Rough figures, taken from calculations and perturbed at random

Formula & Space group & System & Method & Remark & Result \\
\hline
cubic BAs & - & Si on As's site next to a vacancy of B & approximate HSE06 & - & binding energy for all-neutral constituents 1.01 eV \\
zinc-blende GaAs & - & Cu_Ga substitutional defect with a single As vacancy as its nearest neighbour & approximate HSE06 & v_As can rearrange into a lower defect & energy gain upon Cu_Ga(0) + v_As(+1) → Cu_Ga–v_As(+1) 1.16 eV \\
monoclinic HfO2 & - & complex of a single H interstitial and Ca substituting for Hf at nearest-neighbour separation & approximate HSE06 & the host may rearrange around Ca_Hf(0) & binding energy (positive if they attract) (between neutral defects) 4.7 eV \\
monoclinic Ga2O3 & - & S at a site normally held by O and In at a site normally held by Ga side by side & approximate HSE06 & - & binding energy (positive if they attract) (between neutral defects) -0.31 eV \\
alpha-quartz SiO2 & P3221 & extra O atom between lattice sites and a single Ge atom replacing Si side by side & approximate HSE06 & - & binding energy (positive if they attract) (Ge_Si(0) + O_i(0) → Ge_Si–O_i(0)) -0.1 eV \\
alpha-Al2O3 & - & Hf on the Al sublattice directly beside the C-on-O substitution & approximate HSE06 & C_O–Hf_Al(+7) may not be converged; the host may rearrange around C_O–Hf_Al(+7); C_O(+6) may not be converged & association energy for C_O(+6) + Hf_Al(+1) → C_O–Hf_Al(+7) -1.56 eV \\
β-Si3N4 & - & Si on N's site next to Si on N's site & approximate HSE06 & - & binding energy, neutral complex from neutral partners 4.86 eV \\
tetragonal rutile SnO2 & - & complex of F on the O site and Zn substituting for Sn & approximate HSE06 & - & binding energy evaluated at mid-gap 1.78 eV \\
wurtzite AlN & P63mc & complex of C at a N site and Li on the Al site & approximate HSE06 & C_N–Li_Al(+3) can rearrange into a lower defect; C_N–Li_Al can rearrange into a lower defect & binding energy of the pair in charge state +3 5.31 eV \\
wurtzite GaN & - & As on N's site next to Li on Ga's site & approximate HSE06 & As_N–Li_Ga can rearrange into a lower defect & reaction energy gain for As_N(+1) + Li_Ga(0) → As_N–Li_Ga(+1) 3.36 eV \\
anatase TiO2 & - & Y_Ti-V_O pair & approximate HSE06 & - & binding energy (attraction positive) for Y_Ti(0) + v_O(+2) → Y_Ti–v_O(+2) 0.01 eV \\
3C-SiC & F-43m & substitutional N on the C site directly beside a single O atom replacing C & approximate HSE06 & - & pair binding energy for a Fermi level at the conduction band's bottom 0.02 eV \\
zircon (ZrSiO4) & - & La on Zr's site next to interstitial H & approximate HSE06 & - & complex binding energy for total charge -2 0.18 eV \\
molybdenite (MoS2) & P63/mmc & Ti atom occupying a Mo site next to a vacancy on the Mo site & approximate HSE06 & - & fixed-charge binding energy (q = -1) 1.1 eV \\
Si-I & - & extra N atom between lattice sites next to the N interstitial & approximate HSE06 & - & binding energy (attraction positive) for N_i(0) + N_i(0) → N_i–N_i(0) 3.9 eV \\
CuAu-I ordered InGaAs2 & P-4m2 & nearest-neighbour configuration of a vacant As site and Te occupying one As site, an ordered alloy & approximate HSE06 & - & fixed-charge binding energy for Te_As(+1) + v_As(+1) + 2 e⁻ → Te_As–v_As(0) 0.05 eV \\
diamond (C) & - & P-on-C substitution as a nearest neighbour of one N atom in place of a host C atom & approximate HSE06 & - & association energy for N_C(+1) + P_C(+1) → N_C–P_C(+2) -0.33 eV \\
Hf0.5Zr0.5O2 in hafnia's polar orthorhombic form, with Hf and Zr in alternate (001) planes & - & La_Hf-Sc_Hf complex & approximate HSE06 & the host may rearrange around La_Hf–Sc_Hf(0) & complex binding energy, La_Hf(0) + Sc_Hf(0) → La_Hf–Sc_Hf(0) 0.73 eV \\
rutile GeO2 & P42/mnm & V_Ge defect in the first coordination shell of the V_O defect & approximate HSE06 & v_Ge–v_O can rearrange into a lower defect; v_Ge(0) can rearrange into a lower defect; the host may rearrange around v_Ge(0); v_Ge can rearrange into a lower defect & binding energy with pair and constituents neutral 5.15 eV \\
rhombohedral LaAlO3 & - & one Si atom in place of a host Al atom as a nearest neighbour of Mg on the Al sublattice & approximate HSE06 & - & binding energy in the neutral charge state 5.57 eV \\
monoclinic ZrO2 & - & C atom occupying an O site next to Ga replacing a Zr atom & approximate HSE06 & - & E_B (neutral) 4.1 eV \\
tetragonal SnO & - & N substituting for O and a single O vacancy side by side & approximate HSE06 & - & E_B (neutral) 1.12 eV \\
wurtzite ZnO & - & Cu_Zn-S_O complex & approximate HSE06 & Cu_Zn–S_O can rearrange into a lower defect & Fermi-level-dependent binding energy at the conduction band's bottom 0.51 eV \\
MgO & Fm-3m & Sc_Mg-V_Mg pair & approximate HSE06 & - & binding energy (positive if they attract) (Fermi level at mid-gap) 0.97 eV \\
bixbyite In2O3 & - & Ti substituting for In and one Si atom in place of a host In atom on neighbouring sites & approximate HSE06 & - & binding energy, neutral complex from neutral partners 0.45 eV \\
hafnon (HfSiO4) & - & vacant oxygen site beside a vacant hafnium site & approximate HSE06 & v_Hf(-4) may not be converged & binding energy of the pair in charge state -3 2.37 eV \\
cubic BN & - & single O atom replacing N adjacent to a single B vacancy & approximate HSE06 & - & binding energy (positive if they attract) (O_N(+1) + v_B(-1) → O_N–v_B(0)) 2.83 eV \\
SiGe, ordered as zinc blende (the real alloy is random) & - & As on Si's site next to P on Si's site & approximate HSE06 & As_Si–P_Si can rearrange into a lower defect; P_Si(+1) can rearrange into a lower defect & binding energy (positive if they attract) (As_Si(+1) + P_Si(+1) → As_Si–P_Si(+2)) -0.03 eV \\
InGaZnO4 & P2/m & complex of Li in place of one Zn atom and a N_O substitution, an ordered alloy & approximate HSE06 & N_O(+4) may not be converged & binding energy of the pair in charge state +3 0.75 eV \\
diamond-cubic Ge & - & 1NN complex of the B-on-Ge substitution with the Sb_Ge substitutional defect & approximate HSE06 & - & binding energy with the Fermi level at mid-gap 0.4 eV \\
bulk 2H-WSe2 & - & O on the Se site paired with Re at a W site & approximate HSE06 & the donor level of Re_W is probably too deep & pair binding energy at total charge +1 -0.18 eV \\
zinc-blende GaSb & - & nearest-neighbor pair of Zn on the Ga site and Ga replacing a Sb atom & approximate HSE06 & - & binding energy (Fermi level at mid-gap) -0.53 eV \\